# Surrogate-model predictions for materials that may not exist (not calculations)

Calculations on a-(Y2O3)0.349(HfO2)0.45(Al2O3)0.202 with ML-r2SCAN+rVV10 (remark: a learned potential made the glass) yield a Young's modulus (Y) of 129 GPa. Calculations on Bi in the W matrix (T = 450 K) with ML-r2SCAN yield a grain-boundary segregation free energy ΔG_seg of -2.32 eV. With ML-r2SCAN+rVV10 with HSE06 band edges, we obtain for a film of rhombohedral KPrS2(10-14) on cubic Si(100) (remark: 4f levels left out) a valence-band offset (KPrS2 minus Si) of -1.86 eV. Calculations on the Eu2SF2 (0001) surface [P-3m1] with ML-r2SCAN+U+rVV10 yield an IP of 2.66 eV. Calculations on amorphous La63Nb27Bi10 oxide with ML-r2SCAN (remark: a learned potential made the glass) yield an ε_s of 24.6. Calculations on amorphous Co79Hf11Al10 alloy (at.%) with ML-r2SCAN (remark: a learned potential made the glass; the modulus is about 15% above a fully relaxed glass's) yield a Young's modulus (Y) of 149 GPa. Calculations on a dilute Zr solute in fcc Au with ML-r2SCAN yield a solution enthalpy referenced to the pure solute element of -1.84 eV. With ML-r2SCAN, we obtain for KGaSe2 [C2/c] an incompressibility of 21.8 GPa. With ML-r2SCAN with HSE06 band edges, we obtain for Ta on a SiGe(110) substrate (remark: this method failed a lab check) an n-type Schottky barrier height of 0.62 eV. Calculations on Ba5PS4 [R-3m] with ML-HSE06 yield an estimated VBM–CBM gap of 0.79 eV. With ML-r2SCAN+rVV10, we obtain for bilayer Pd2PS2 (remark: this method failed a lab check) a work of separation of 0.429 J/m2. Calculations on H(i) in Y3InO6 [R-3] (Δμ at the growth limit of lowest defect ΔH_f) with ML-r2SCAN with HSE06 band edges (remark: further charges may be stable) yield a defect formation energy at mid-gap of 0.91 eV. With ML-RPBE, we obtain for the (110) surface of ReMoSi4 [P4/mmm] an E_ads(S) from RPBE of -1.54 eV. With ML-r2SCAN with hybrid band edges, we obtain for amorphous Mg0.7Si0.3O0.95N0.24 on GaAs (remark: a learned potential made the glass; this method failed a lab check) a conduction-band offset (Mg0.7Si0.3O0.95N0.24 minus GaAs) of 1.94 eV. With ML-HSE06+SOC, we obtain for the interface of Hg0.125Mg0.875S0.75Se0.25 with GaP0.8125As0.1875 grown on GaSb(001) (remark: this method failed a lab check) a valence-band offset (Hg0.125Mg0.875S0.75Se0.25 minus GaAs0.1875P0.8125) of -1.55 eV. Calculations on Mg2Sc3Sb5O19 [C2221] with ML-r2SCAN yield an incompressibility of 176 GPa. With ML-r2SCAN, we obtain for Ba9Sc6Al23Cu7Sn6 [Pmm2] a Drude plasma energy ħΩ_p of 2.35 eV. With ML-r2SCAN, we obtain for the a-SiO2/a-HfO2 heterostructure with a ternary oxide interlayer of 50 cation% Nb and 50 cation% Ti (remark: a learned potential made the glass; this method failed a lab check; the HfO2 is largely crystalline) a shift in threshold voltage of -0.164 V. With ML-r2SCAN, we obtain for a-Ta0.42Si0.38Y0.2O1.641N0.313 (remark: a learned potential made the glass) an estimated energy gap including band tails of 3.11 eV. Calculations on amorphous As47Si31Cu16La6 oxide with ML-r2SCAN with HSE06's shift (remark: a learned potential made the glass; this method failed a lab check) yield an estimated Tauc gap energy E_T of 4.55 eV. Calculations on GdBiO2S [P3m1] with ML-r2SCAN yield a ΔE_f of -2.26 eV per atom. With ML-r2SCAN+rVV10, we obtain for amorphous Ga21As13Se51Sb15 (remark: a learned potential made the glass) an E_form of -0.35 eV per atom. With ML-r2SCAN with HSE06 band edges, we obtain for Tb(Mg) in MgSiN2 [Pbca] (remark: further charges may be stable; 4f levels left out) an ε(+/0) − E_v of 4.54 eV. Calculations on the TiBi2 (100) surface [I4/mcm] with ML-RPBE yield an E_ads(H) from RPBE of -0.09 eV.